Surrogate-model predictions

- ZnSe, C<sub>Se</sub>–Re<sub>Zn</sub>: ML-hybrid DFT (HSE06) complex binding energy (positive means attraction) for C<sub>Se</sub> (q = -2) + Re<sub>Zn</sub> (q = +1) -> (C<sub>Se</sub>-Re<sub>Zn</sub>) (q = -1) 1.35 eV
- monoclinic HfO<sub>2</sub>, Mg<sub>Hf</sub>–Co<sub>i</sub>: ML-hybrid DFT (HSE06) complex binding energy (positive means attraction) for Mg<sub>Hf</sub> (q = -2) + Co<sub>i</sub> (q = +1) -> (Mg<sub>Hf</sub>-Co<sub>i</sub>) (q = -1) 1.15 eV
- 2H-WS<sub>2</sub> (P6<sub>3</sub>/mmc, no. 194), Al<sub>W</sub>–V<sub>S</sub>: ML-predicted hybrid DFT (HSE06) (remark: shallow levels aren't counted) (1-/2-) double acceptor level below the conduction band 1.01 eV
- 2H-WSe<sub>2</sub> (P6<sub>3</sub>/mmc, no. 194), Sc<sub>W</sub>–Ni<sub>i</sub>: ML-predicted hybrid DFT (HSE06) complex binding energy (positive means attraction) for Sc<sub>W</sub> (q = 0) + Ni<sub>i</sub> (q = +1) -> (Sc<sub>W</sub>-Ni<sub>i</sub>) (q = +1) 0.72 eV
- fluorite CaF<sub>2</sub>, Se<sub>F</sub>–F<sub>i</sub>: ML-estimated hybrid DFT (HSE06) complex binding energy (positive means attraction) for neutral pair from neutral constituents 3.5 eV
- cubic BAs, O<sub>As</sub>–V<sub>As</sub>: estimated hybrid DFT (HSE06) (remark: shallow levels aren't counted) (2+/1+) double donor level above the valence band 0.07 eV
- rutile SnO<sub>2</sub>, Nb<sub>Sn</sub>–Sr<sub>Sn</sub>: estimated hybrid DFT (HSE06) complex binding energy (positive means attraction) for Nb<sub>Sn</sub> (q = +1) + Sr<sub>Sn</sub> (q = -2) -> (Nb<sub>Sn</sub>-Sr<sub>Sn</sub>) (q = -1) 1.31 eV
- α-Al2O3 (R-3c), C on O's site next to I on O's site: ML-predicted hybrid DFT (HSE06) (remark: shallow levels aren't counted) (4+/3+) transition level above the valence band 1.48 eV
- GeO2 (P42/mnm), In migration by the vacancy mechanism, rutile, on Ge's site, paired with a vacancy of Ge, charge -5: ML-DFT (r2SCAN) migration barrier 2.53 eV
- h-BN, C<sub>N</sub>–Mg<sub>B</sub>: ML-hybrid DFT (HSE06) complex binding energy (positive means attraction) for C<sub>N</sub> (q = +1) + Mg<sub>B</sub> (q = +1) -> (C<sub>N</sub>-Mg<sub>B</sub>) (q = +2) 1.68 eV
- ceria (CeO2) (Fm-3m), Cd on Ce's site next to In on Ce's site: surrogate hybrid DFT (HSE06) complex binding energy (positive means attraction) for neutral pair from neutral constituents 0.89 eV
- rhombohedral LaAlO<sub>3</sub> (R-3c, no. 167), La<sub>i</sub>–Li<sub>i</sub>: ML-hybrid DFT (HSE06) (remark: shallow levels aren't counted) (3+/2+) triple donor level above the valence band 4.45 eV
- rhombohedral LiTaO<sub>3</sub>, interstitial arsenic diffusion, q=-1: ML-hybrid DFT (HSE06) migration barrier 0.69 eV
- rutile (TiO<sub>2</sub>), Al<sub>Ti</sub>–Hf<sub>Ti</sub>: ML-predicted hybrid DFT (HSE06) (remark: shallow levels aren't counted) (0/1-) acceptor level above the valence band 0.36 eV
- ZnTe (F-43m), S migration by the interstitial mechanism, zinc-blende, charge -2: ML-estimated DFT (r2SCAN) migration barrier 1.32 eV
- MgO, Cd<sub>Mg</sub>–V<sub>Mg</sub>: ML-hybrid DFT (HSE06) complex binding energy (positive means attraction) for Cd<sub>Mg</sub> (q = +1) + V<sub>Mg</sub> (q = 0) -> (Cd<sub>Mg</sub>-V<sub>Mg</sub>) (q = +1) 0.85 eV
- InP, C<sub>P</sub>–Ta<sub>In</sub>: ML-hybrid DFT (HSE06) complex binding energy (positive means attraction) for C<sub>P</sub> (q = -1) + Ta<sub>In</sub> (q = +1) -> (C<sub>P</sub>-Ta<sub>In</sub>) (q = 0) 0.47 eV
- Ge, diffusion of germanium-site phosphorus via germanium vacancies, q=0: surrogate DFT (r2SCAN) migration barrier 1.32 eV
- diamond (C), Ni<sub>C</sub>–N<sub>i</sub>: ML-hybrid DFT (HSE06) complex binding energy (positive means attraction) for Ni<sub>C</sub> (q = 0) + N<sub>i</sub> (q = 0) -> (Ni<sub>C</sub>-N<sub>i</sub>) (q = 0) 2.91 eV
- Si3N4 (P63/m), C migration by the interstitial mechanism, β-phase, charge +2: ML-DFT (r2SCAN) migration barrier 0.97 eV
- cubic Y2O3 (Ia-3), Cd on Y's site next to S on O's site: ML-estimated hybrid DFT (HSE06) complex binding energy (positive means attraction) for Fermi level in the middle of the gap 0.95 eV
- alpha-quartz SiO2 (P3221), vacancy of O next to interstitial F: ML-estimated hybrid DFT (HSE06) (remark: shallow levels aren't counted) (1+/1-) transition level above the valence band 4.61 eV
- ZnO, interstitial nickel diffusion, q=+1: ML-estimated hybrid DFT (HSE06) migration barrier 0.43 eV
- GaP, diffusion of gallium-site tantalum via gallium vacancies, q=-1: ML-predicted DFT (r2SCAN) migration barrier 2.18 eV